ML-r2SCAN with HSE06's shift predicts that a-As20Ge33S47 (remark: a learned potential made the glass; this method failed a lab check) has an estimated Tauc-plot optical bandgap of 1.40 eV.
ML-r2SCAN with HSE06's shift predicts that a-Ag16Se72Ta12 (remark: a learned potential made the glass; this method failed a lab check) has an estimated Tauc-plot optical bandgap of 1.12 eV.
ML-r2SCAN with HSE06's shift predicts that a-Ge27Se32Te41 (remark: a learned potential made the glass; this method failed a lab check) has an estimated Tauc-plot optical bandgap of 0.84 eV.
ML-r2SCAN with HSE06's shift predicts that a-S41Sb9Zr50 (remark: a learned potential made the glass; this method failed a lab check) has an estimated Tauc-plot optical bandgap of 2.48 eV.